Values estimated by a neural network for possibly hypothetical materials:

When amorphous Hf₀.₄₂Al₀.₂₂Si₀.₁₈Nb₀.₁₈OxNy (N/(N+O) = 0.09) is calculated with ML-r²SCAN (remark: a learned potential made the glass), the εs is 14.5. We ran ML-r²SCAN on amorphous In₀.₇₇Ge₀.₁₄Si₀.₀₉O₁.₆₁₅ (remark: a learned potential made the glass) and found that its εs is 14.1. We ran ML-r²SCAN on amorphous SiO₂-Al₂O₃-Y₂O₃-HfO₂ (24.7 mol% HfO₂, 16.9 mol% Al₂O₃ and 13 mol% Y₂O₃, balance SiO₂) (remark: a learned potential made the glass) and found that its εs is 10.1. We ran ML-r²SCAN on amorphous Ga₃₆P₇S₃₃Te₂₄ (remark: a learned potential made the glass) and found that its εs is 13.4. When amorphous As₃₁In₈Sb₁₀Se₅₁ is calculated with ML-r²SCAN (remark: a learned potential made the glass), the εs is 17.6. When amorphous Hf44Lu39La17 oxide is calculated with ML-r²SCAN (remark: a learned potential made the glass), the εs is 18.5. We ran ML-r²SCAN on amorphous Al₂O₃-Nb₂O₅-Ga₂O₃ (34 mol% Nb₂O₅ and 31 mol% Ga₂O₃, balance Al₂O₃) (remark: a learned potential made the glass) and found that its εs is 13.0. We ran ML-r²SCAN on amorphous In51Sn35Al14 oxide (remark: a learned potential made the glass) and found that its εs is 14.8.